Machine-learning estimates, not calculations

| crystal | functional | remark | work of separation [J/m²] |
|---|---|---|---|
| TlI(001) [Cmcm] with a TiW(110) [Fd-3m] [bcc (110)] overlayer | ML-predicted r²SCAN+rVV10 | this method failed a lab check: work of separation | 1.41 |
| Ag2O3(010) [Fdd2] with a Ba3SnO(100) [Pm-3m] overlayer | ML-predicted r²SCAN+rVV10 | this method failed a lab check: work of separation | 4.82 |
| P63/mmc Co(0001) on I-42d CuBSe2(110) | ML-predicted r²SCAN+rVV10 | this method failed a lab check: work of separation | 1.75 |
| Cu2O(110) [Pn-3m] with a NiCl2(0001) [R-3m] overlayer | ML-predicted r²SCAN+rVV10 | - | 0.53 |
| SnSb2Te4(0001) [R-3m] with an YPd3(111) [Pm-3m] overlayer | ML-predicted r²SCAN+rVV10 | this method failed a lab check: work of separation | 1.4 |
| TiC(100) [Fm-3m] with a BaAg2(011) [Imma] overlayer | ML-predicted r²SCAN+rVV10 | - | 1.3 |
| AgScSe2(10-12) [P-3m1] with a NbGa3(001) [I4/mmm] overlayer | ML-predicted r²SCAN+rVV10 | this method failed a lab check: work of separation | 1.53 |
| Ca2Ge(100) [Pnma] with a Ni3P(101) [I-4] overlayer | ML-predicted r²SCAN+rVV10 | this method failed a lab check: work of separation | 2.04 |
| FeAs2(010) [Pnnm] with a NaInSe2(01-12) [R-3m] overlayer | ML-predicted r²SCAN+rVV10 | - | 0.63 |
| Sr(001) on a SrMoO3(110) substrate | ML-predicted r²SCAN+rVV10 | this method has passed no lab check, and failed one on pairs that react | 1.39 |
| SiGe(110) [F-43m] with a Fe(100) [Im-3m] overlayer | ML-predicted r²SCAN+rVV10 | this method failed a lab check: work of separation | 3.57 |
| Pnnm CuSe2(001) on Cmc21 Al4CO4(110) | ML-predicted r²SCAN+rVV10 | this method failed a lab check: work of separation | 0.51 |
| I4/mmm Hf3Te2(001) on I4mm Pb2ZrTiO6(110) [perovskite (100)] | ML-predicted r²SCAN+rVV10 | this method failed a lab check: work of separation | 0.43 |
| NaTlO2(10-14) [R-3m] with a Hf2Ge(101) [I4/mcm] overlayer | ML-predicted r²SCAN+rVV10 | this method failed a lab check: work of separation | 3.62 |
| Co(0001) on Mo2N(100) (anti-anatase structure) | ML-predicted r²SCAN+rVV10 | this method has passed no lab check, and failed one on pairs that react | 3.74 |
| Ag3AsSe3(11-20) [R3c] with a BN(110) [F-43m] overlayer | ML-predicted r²SCAN+rVV10 | - | 0.4 |
| MgTe(10-10) [P6_3mc] with a CsHgF3(100) [Pm-3m] overlayer | ML-predicted r²SCAN+rVV10 | - | 1.51 |
| P63/mmc Os(10-11) on R-3 TiNb3O6(10-11) | ML-predicted r²SCAN+rVV10 | this method failed a lab check: work of separation | 2.14 |
| BaMg2Sb2(0001) [P-3m1] with a ZrC(100) [Fm-3m] overlayer | ML-predicted r²SCAN+rVV10 | this method failed a lab check: work of separation | 1.21 |
| Co(0001) on a LiAlO2(100) substrate | ML-predicted r²SCAN+rVV10 | this method failed a lab check: a work of adhesion's change between two substrates | 0.7 |
| TiS3(001) [P2_1/m] with a SiO2(001) [P4_12_12] overlayer | ML-predicted r²SCAN+rVV10 | - | 0.35 |
| Rb2O(110) [Fm-3m] with a Ta(100) [Im-3m] overlayer | ML-predicted r²SCAN+rVV10 | this method failed a lab check: work of separation | 1.65 |
| ScSb(100) [Fm-3m] with a ZrN(100) [Fm-3m] overlayer | ML-predicted r²SCAN+rVV10 | - | 1.25 |
| ZnIn2Te4(001) [I-4] with a Ti3AlN(100) [Pm-3m] overlayer | ML-predicted r²SCAN+rVV10 | this method failed a lab check: work of separation | 1.86 |
| NdAlO3(10-14) [R-3c] with an AlB2(10-11) [P6/mmm] overlayer | ML-predicted r²SCAN+rVV10 | this method failed a lab check: work of separation | 1.65 |
| R-3m Bi2Te2S(0001) on P42/nmc ZrO2(101) | ML-predicted r²SCAN+rVV10 | - | 0.32 |
| KO(010) [Cmce] with a CaBr2(010) [Pnnm] overlayer | ML-predicted r²SCAN+rVV10 | - | 0.2 |
| AcOCl(001) [P4/nmm] with a ScB2(10-11) [P6/mmm] overlayer | ML-predicted r²SCAN+rVV10 | this method failed a lab check: work of separation | 0.47 |
| FePd(101) [P4/mmm] with a VRh3(100) [Pm-3m] overlayer | ML-predicted r²SCAN+rVV10 | - | 4.31 |
| LaRu2(100) [Fd-3m] with a HfB2(11-20) [P6/mmm] overlayer | ML-predicted r²SCAN+rVV10 | - | 4.44 |
| Hf5Al3N(10-10) [P6_3/mcm] with a BaMoO3(110) [Pm-3m] overlayer | ML-predicted r²SCAN+rVV10 | - | 2.39 |
| P21/c Pt5Se4(001) on Pnma LaScO3(100) | ML-predicted r²SCAN+rVV10 | this method failed a lab check: work of separation | 0.85 |